Estimated by a model fitted to DFT

We ran surrogate HSE06 hybrid DFT on an As_Al-Ge_Al pair in wurtzite aluminum nitride (P63mc) (remark: shallow levels aren't counted) and found that its (−1/−3) CTL above the VBM is 5.32 eV.

We ran ML-HSE06 hybrid DFT on a Li_Al-C_i pair in α-alumina (remark: shallow levels aren't counted) and found that its (0/−1) CTL above the VBM is 3.66 eV.

When migration of the Ge_N–V_N pair in rocksalt zirconium nitride is calculated with ML-estimated r2SCAN meta-GGA, the migration barrier is 3.84 eV.

We ran ML-estimated HSE06 hybrid DFT on substitutional S on the O site paired with the vanadium interstitial in alpha-quartz silica (P3221) (remark: shallow levels aren't counted) and found that its (+1/0) CTL below the CBM is 2.42 eV.

We ran ML-estimated HSE06 hybrid DFT on a Ca_W-Ta_W pair in 2H-tungsten diselenide and found that its pairing energy (energy cost of separating the pair) for neutral defects is 0.59 eV.

When a Li_In-Mo_In pair in CuAu-type In0.5Ga0.5As (an ordered alloy) is calculated with ML-HSE06 hybrid DFT, the pairing energy (energy cost of separating the pair) for neutral defects is 0.94 eV.

When a vacancy of Hf next to interstitial Cu in monoclinic HfO2 (P21/c) is calculated with ML-estimated HSE06 hybrid DFT, the pairing energy (energy cost of separating the pair) for V_Hf^-1 + Cu_i^+2 ⇌ (V_Hf–Cu_i)^+1 is 2.9 eV.

When C hopping between interstitial positions in α-quartz germanium dioxide (q=0) is calculated with ML-estimated r2SCAN meta-GGA, the migration barrier is 2.29 eV.